Learned estimates of DFT results for real and hypothetical materials (not first-principles results):

We ran ML-r2SCAN on a stack with Ra oxide between amorphous SiO2 and amorphous HfO2 at a coverage of 3.6×10¹⁴ cations/cm² (remark: a learned potential made the glass; this method failed a lab check; the HfO2 is largely crystalline) and found that its threshold-voltage change (ΔVTH) is -1.120 V. When the a-SiO2/a-HfO2 interface with B–Hg oxide interlayer (cation ratio 75:25) is calculated with ML-r2SCAN (remark: a learned potential made the glass; this method failed a lab check; the HfO2 is largely crystalline), the threshold-voltage change (ΔVTH) is -0.569 V. When the a-SiO2/a-HfO2 interface with Lu–Tc oxide interlayer (cation ratio 75:25) is calculated with ML-r2SCAN (remark: a learned potential made the glass; this method failed a lab check; the HfO2 is largely crystalline), the threshold-voltage change (ΔVTH) is -0.218 V. We ran ML-r2SCAN on amorphous SiO2/HfO2 with an oxide layer of 50% B and 50% Pm (remark: a learned potential made the glass; this method failed a lab check; the HfO2 is largely crystalline) and found that its threshold-voltage change (ΔVTH) is -0.371 V. We ran ML-r2SCAN on amorphous SiO2/HfO2 with an oxide layer of 75% Ac and 25% Y (remark: a learned potential made the glass; this method failed a lab check; the HfO2 is largely crystalline) and found that its threshold-voltage change (ΔVTH) is -0.562 V. When the a-SiO2/a-HfO2 interface with Na–Sn oxide interlayer (cation ratio 75:25) is calculated with ML-r2SCAN (remark: a learned potential made the glass; this method failed a lab check; the HfO2 is largely crystalline), the threshold-voltage change (ΔVTH) is -1.262 V. When amorphous SiO2/HfO2 with an oxide layer of 75% Dy and 25% In is calculated with ML-r2SCAN (remark: a learned potential made the glass; this method failed a lab check; the HfO2 is largely crystalline), the threshold-voltage change (ΔVTH) is -0.316 V. We ran ML-r2SCAN on the a-SiO2/a-HfO2 interface with Sm–Sr oxide interlayer (cation ratio 75:25) (remark: a learned potential made the glass; this method failed a lab check; the HfO2 is largely crystalline) and found that its threshold-voltage change (ΔVTH) is -0.714 V.